Estimated by a model fitted to DFT

[ML-estimated HSE06] monoclinic HfO2, B at a Hf site next to a La_Hf substitution (remark: shallow levels aren't counted): CBM-referenced depth of ε(-2/-3) = 0.04 eV
[ML-predicted HSE06] 4H-SiC, B at a site normally held by C immediately neighbouring Sn substituting for C: binding energy with pair and constituents neutral = 1.09 eV